## SrZn(TeO4)2 (space group C2/m)
ML-r2SCAN+U results
remark: without LO-TO splitting
ω_max(Γ): 822 cm-1

## CrSn2O4(PO4)2 (space group I4_1/a, tetragonal)
ML-DFT-r2SCAN results
remark: without LO-TO splitting
ω_max(Γ): 1177 cm-1

## Sc3Ge2 (space group P63/mmc)
ML-DFT-r2SCAN results
remark: without LO-TO splitting
ω_max(Γ): 281 cm-1

## CaPrCrO4 (space group Cmc2_1, orthorhombic)
ML-r2SCAN+U results
remark: without LO-TO splitting
ω_max(Γ): 717 cm-1

## LiCaMgAlS4 (space group Pc, monoclinic)
ML-DFT-r2SCAN results
remark: without LO-TO splitting
ω_max(Γ): 463 cm-1

## Pr2O2Se (space group P-3m1)
ML-DFT-r2SCAN results
remark: without LO-TO splitting
ω_max(Γ): 411 cm-1

## CaIn4Si3O13 (space group P6_3, hexagonal)
ML-DFT-r2SCAN results
remark: without LO-TO splitting
ω_max(Γ): 1052 cm-1

## ordered AgGa0.5Al0.5Se2 (space group I-4, tetragonal)
ML-DFT-HSE06 results
remark: without LO-TO splitting
ω_max(Γ): 357 cm-1

## Sr4TiN4 (space group P-1, triclinic)
ML-DFT-r2SCAN results
remark: without LO-TO splitting
ω_max(Γ): 698 cm-1

## C17H13BF2N2O (space group P-1, triclinic)
ML-r2SCAN+rVV10 results
remark: without LO-TO splitting
ω_max(Γ): 3128 cm-1

## Cs2LiCeF6 (space group Fm-3m, cubic)
ML-r2SCAN+U results
remark: without LO-TO splitting
ω_max(Γ): 445 cm-1

## MnRh6In5 (space group Cmmm, orthorhombic)
ML-DFT-r2SCAN results
remark: without LO-TO splitting
ω_max(Γ): 225 cm-1

## strontium zinc oxide (space group Pnma, orthorhombic)
ML-DFT-r2SCAN results
remark: without LO-TO splitting
ω_max(Γ): 616 cm-1

## LiBe2AlS4 (space group Pmn2_1, orthorhombic)
ML-r2SCAN+rVV10 results
remark: without LO-TO splitting
ω_max(Γ): 602 cm-1

## Rb2PuCl6 (space group P-3m1, trigonal)
ML-r2SCAN+rVV10 results
remark: without LO-TO splitting
ω_max(Γ): 300 cm-1

## C14H10ClNO2 (space group P-1, triclinic)
ML-r2SCANh results
remark: without LO-TO splitting
ω_max(Γ): 3108 cm-1

## Cu4OF5 (space group P2/c, monoclinic)
ML-r2SCAN+U results
remark: without LO-TO splitting
ω_max(Γ): 607 cm-1

## Li2CdSnS4 (space group C2, monoclinic)
ML-r2SCAN+rVV10 results
remark: without LO-TO splitting
ω_max(Γ): 394 cm-1

## ordered Ba0.5Sr0.5Hf0.375Ti0.625O3 (space group I23, cubic)
ML-DFT-r2SCAN results
remark: without LO-TO splitting
ω_max(Γ): 827 cm-1

## RbTcF5 (space group C2/c, monoclinic)
ML-DFT-r2SCAN results
remark: without LO-TO splitting
ω_max(Γ): 646 cm-1

## K2Te3 (space group Pnma)
ML-r2SCAN+rVV10 results
remark: without LO-TO splitting
ω_max(Γ): 169 cm-1

## copper niobate (space group C2/m, monoclinic)
ML-DFT-r2SCAN results
remark: without LO-TO splitting
ω_max(Γ): 856 cm-1

## Rb2CaHfZn2Ag2O7 (space group C2, monoclinic)
ML-DFT-r2SCAN results
remark: without LO-TO splitting
ω_max(Γ): 665 cm-1

## H13Pd2C6NO3 (space group P-1, triclinic)
ML-r2SCAN+rVV10 results
remark: without LO-TO splitting
ω_max(Γ): 3388 cm-1

## Li4Ca9As3HN4 (space group P3, trigonal)
ML-DFT-r2SCAN results
remark: without LO-TO splitting
ω_max(Γ): 753 cm-1

## Pd6P (space group P-4m2)
ML-DFT-r2SCAN results
remark: without LO-TO splitting
ω_max(Γ): 333 cm-1

## AgAu4I4Cl (space group I2_12_12_1, orthorhombic)
ML-HSEsol results
remark: without LO-TO splitting
ω_max(Γ): 286 cm-1

## Y2SiGePt2 (space group Cmmm)
ML-DFT-r2SCAN results
remark: without LO-TO splitting
ω_max(Γ): 342 cm-1

## Mn(H2PO4)2·2H2O (space group P2_1/c, monoclinic)
ML-r2SCAN+U results
remark: without LO-TO splitting
ω_max(Γ): 3463 cm-1

## Cu2FeGeS4 (space group Pmn2_1, orthorhombic)
ML-DFT-r2SCAN results
remark: without LO-TO splitting
ω_max(Γ): 375 cm-1

## Cu6Zn8Al (space group R-3)
ML-DFT-r2SCAN results
remark: without LO-TO splitting
ω_max(Γ): 276 cm-1

## Sr4Zr3RuO12 (space group I4mm, tetragonal)
ML-r2SCANh results
remark: without LO-TO splitting
ω_max(Γ): 827 cm-1